Machine-learning estimates for real and hypothetical materials (not first-principles results).

ML-r2SCAN gives the (10-10) face of AmCl₃ in P6₃/m, #176 (from the bulk band edges) an ionisation energy of 6.94 eV.

ML-r2SCAN predicts that the (0001) surface of Sc3Al5O12 in R-3 (from the bulk band edges) has an ionisation energy of 6.41 eV.

ML-HSE06 gives the (101) face of ZnIn₂SnPbBrN₇ in I-42m, #121 (from the bulk band edges) an ionisation energy of 5.61 eV.

ML-HSE06 predicts that the (100) surface of ScCrO3 in Pnma (from the bulk band edges) has an ionisation energy of 6.56 eV.

ML-r2SCAN gives the (001) face of Na₂GeS₃ in C2/c, #15 (from the bulk band edges) an ionisation energy of 5.35 eV.

ML-HSE06 predicts that the (100) face of Ca₂CrSbO₆ in I4/m, #87 (from the bulk band edges) has an ionisation energy of 6.84 eV.

ML-HSE06 predicts that the (001) face of Ga₃S₄ in C2/m, #12 (from the bulk band edges) has an ionisation energy of 6.34 eV.

ML-r2SCAN+rVV10 gives the (011) surface of Na2SnSiS4 in Pmn21 (from the bulk band edges) an ionisation energy of 4.91 eV.